ML-r2SCAN+rVV10 predicts that amorphous Ta0.51Si0.28As0.21 (remark: a learned potential made the glass) has a material density of 11.3 g/cm^3.

ML-HSE06 + spin-orbit coupling gives In0.875Al0.125As0.5P0.5/GaAs0.4375Sb0.5625 on In0.9375Al0.0625P(001) (remark: this method failed a lab check) a valence band offset (In0.875Al0.125As0.5P0.5 relative to GaAs0.4375Sb0.5625) of -0.7 eV.

ML-r2SCAN+rVV10 predicts that Cs2GaAs2 (No. 63) (remark: without LO-TO splitting) has an ω_max(Γ) of 299 cm-1.

ML-r2SCAN gives KSc4Se7S (No. 33) an E_form of -1.7 eV atom⁻¹.

ML-HSE06 predicts that a (102) slab of Mg3CaO4 (No. 47) (from the bulk band edges) has an ionization potential (IP) of 5.4 eV.

ML-HSE06 + spin-orbit coupling gives MgSe0.375Te0.625/Al0.8125Ga0.1875As0.0625Sb0.9375 on ZnTe(001) (remark: this method failed a lab check) a conduction band offset (Al0.8125Ga0.1875As0.0625Sb0.9375 relative to MgSe0.375Te0.625) of 0.0 eV.

ML-HSE06 predicts that a Cl_O center in dipotassium sodium citrate (No. 2) (remark: further charges may be stable) has a (−/0) charge transition level above the VBM of 4.1 eV.

ML-r2SCAN+rVV10 predicts that monolayer TiS3 contacted by MoSi2(110) has a work per unit area to rigidly separate the interface of 1.7 J/m2.

an ML model of the study of a defect (r2SCAN, against HSE06's band edges) gives Ga on Si's site in Mg2Si2As3P (C2) (remark: further charges may be stable) a formation energy of the defect with the Fermi level at mid-gap, under growth conditions that favour it of 0.5 eV.

an ML model of a learned potential predicts that amorphous As54Sc26Y20 oxynitride with 5% N has a mass density ρ_m of 4.2 g/cm^3.

ML-r2SCAN+rVV10 predicts that a BaAl2O4(0001)/AgCd2GaS4(100) stack (remark: this method failed a lab check) has a work of separation (WoS) of 1.1 J/m2.

ML-r2SCAN+rVV10 gives amorphous Zr0.35Al0.33Hf0.32O1.84 (remark: a learned potential made the glass) a Young's modulus E of 147 GPa.